Predictions of a model fitted to DFT for known or invented materials (not first-principles results):

Task: estimate the ML-r²SCAN result for La<sub>6</sub>Tl<sub>6</sub>O<sub>17</sub> [P312, trigonal] (300 K).
Answer: lattice thermal conductivity κ<sub>l</sub> in the absence of isotopic disorder 1.42 W/mK

Task: estimate the ML-r²SCAN+rVV10 result for the VS<sub>2</sub>–ML BiOBr interface.
Answer: unrelaxed interfacial cleavage energy 0.25 J/m²

Q: What does ML-r²SCANh give for Sr<sub>3</sub>Ga<sub>3</sub>TaGe<sub>2</sub>O<sub>14</sub> [P321, trigonal] (remark: without LO-TO splitting)?
A: The ω<sub>max</sub>(Γ) is 868 1/cm.

Task: estimate the ML-r²SCAN result for an amorphous SiO<sub>2</sub>/HfO<sub>2</sub> stack with an oxide layer whose cations are 75% aluminum and 25% boron (remark: a learned potential made the glass; this method failed a lab check; the HfO2 is largely crystalline).
Answer: threshold voltage shift ΔV<sub>th</sub> 0.136 V

Task: estimate the ML-r²SCAN result for crystalline TaTiC2 on amorphous Al2O3 (remark: a learned potential made the glass).
Answer: work of separation with slabs frozen at the interface geometry 1.22 J/m²

Q: What does ML-r²SCAN give for the (10-17) face of Zr<sub>3</sub>B<sub>4</sub>C [R-3m, rhombohedral]?
A: The surface formation energy is 2.83 J/m².

Task: estimate the ML-HSE result for BaPd<sub>6</sub>O<sub>8</sub> [Cmcm, orthorhombic].
Answer: predicted electronic band gap 0.14 eV

Task: estimate the ML-r²SCAN result for amorphous Zr63P37 oxide (remark: a learned potential made the glass).
Answer: dielectric constant κ (static) 13.5

Q: What does ML-HSE give for the (001) face of LiMg<sub>2</sub>InTe<sub>4</sub> [I-42m, tetragonal] (from the bulk band edges)?
A: The VBM depth below vacuum is 6.66 eV.

Task: estimate the ML-r²SCAN+rVV10 with HSE06 band edges result for VNi<sub>3</sub> (001) [I4/mmm] deposited on PtS (101) [P4<sub>2</sub>/mmc] (remark: this method failed a lab check).
Answer: φ<sub>Bn</sub> 0.75 eV

Q: What does ML-r²SCAN give for Hf<sub>4</sub>IrPd<sub>3</sub> [Pm, monoclinic]?
A: The E<sub>form</sub> is -0.79 eV per atom.

Q: What does ML-HSE06+SOC give for the InGaAs (In fraction 0.625)/AlP heterojunction grown on GaAs<sub>0.125</sub>Sb<sub>0.875</sub>(001) (remark: this method failed a lab check)?
A: The conduction band discontinuity ΔE<sub>c</sub> (positive if higher in AlP) is 0.43 eV.

Q: What does ML-r²SCAN give for the (30-31) face of Hf<sub>9</sub>B<sub>2</sub>N<sub>8</sub> [P-6m2, hexagonal]?
A: The surface formation energy is 2.33 J/m².

Task: estimate the ML-HSE06+SOC result for the InAlSb (In fraction 0.1875)/In<sub>0.5</sub>Al<sub>0.1875</sub>Ga<sub>0.3125</sub>As<sub>0.5</sub>Sb<sub>0.5</sub> heterojunction grown on InAs(001) (remark: this method failed a lab check).
Answer: valence band discontinuity ΔE<sub>v</sub> (positive if higher in In<sub>0.1875</sub>Al<sub>0.8125</sub>Sb) 0.09 eV

Q: What does ML-HSE06+SOC give for the GaPSb (Sb fraction 0.625)/InAlP (In fraction 0.25) heterojunction grown on GaAs(001) (remark: this method failed a lab check)?
A: The valence band discontinuity ΔE<sub>v</sub> (positive if higher in GaP<sub>0.375</sub>Sb<sub>0.625</sub>) is 1.49 eV.

Task: estimate the ML-r²SCAN result for the (122) face of ZnAlPS [Pmm2, orthorhombic].
Answer: H adsorption energy (r2SCAN) 0.42 eV